Machine-learning estimates, not calculations

nickel monosilicide (NiSi) in Pnma, vacancy-mediated Te diffusion on the Si sublattice, orthorhombic by surrogate r2SCAN meta-GGA => migration barrier 1.87 eV
ZnO in P63mc, Fe migration by the interstitial mechanism, wurtzite, charge +1 by ML-HSE06 hybrid DFT => migration barrier 0.52 eV
lithium tantalate (LiTaO3) in R3c, vacancy-mediated S diffusion on the O sublattice, rhombohedral, charge state +2 by ML-r2SCAN meta-GGA => migration barrier 2.1 eV
Sc2O3 in Ia-3, Ag migration by the interstitial mechanism, bixbyite, charge 0 by ML-estimated r2SCAN meta-GGA => migration barrier 1.23 eV
lanthanum aluminate (LaAlO3) in R-3c, Cr hopping between interstitial positions, rhombohedral, charge state 0 by ML-r2SCAN meta-GGA => migration barrier 1.33 eV
hafnium oxide (HfO2) in Pca21, vacancy-mediated Te diffusion on the O sublattice, polar orthorhombic, charge state +2 by estimated HSE06 hybrid DFT => migration barrier 2.48 eV
germanium (Ge), Cl hopping between interstitial positions, charge state -1 by surrogate r2SCAN meta-GGA => migration barrier 1.23 eV
BeO in P63mc, Hf migration by the interstitial mechanism, wurtzite, charge +2 by surrogate HSE06 hybrid DFT => migration barrier 2.14 eV
WS2 in P63/mmc, Ge migration by the interstitial mechanism, bulk 2H, charge 0 by estimated HSE06 hybrid DFT => migration barrier 0.89 eV
silicon carbide (SiC) in P63mc, P hopping between interstitial positions, 4H, charge state +1 by surrogate HSE06 hybrid DFT => migration barrier 1.75 eV
HZO (HfZrO4) in Pc, Cd hopping between interstitial positions, ordered ferroelectric, charge state +2 by ML-estimated HSE06 hybrid DFT => migration barrier 1.68 eV
YAG (Y3Al5O12) in Ia-3d, In hopping between interstitial positions, garnet, charge state +3 by estimated r2SCAN meta-GGA => migration barrier 1.08 eV
zinc selenide (ZnSe), vacancy-mediated Ag diffusion on the Zn sublattice, charge state -2 by ML-predicted r2SCAN meta-GGA => migration barrier 1.32 eV
tin monoxide (SnO) in P4/nmm, Ge hopping between interstitial positions, tetragonal, charge state +2 by surrogate r2SCAN meta-GGA => migration barrier 1 eV
germanium dioxide (GeO2) in P42/mnm, Ba hopping between interstitial positions, rutile, charge state +2 by estimated r2SCAN meta-GGA => migration barrier 1.15 eV
MoS2 in P63/mmc, F migration by the interstitial mechanism, bulk 2H, charge +1 by ML-estimated HSE06 hybrid DFT => migration barrier 1.58 eV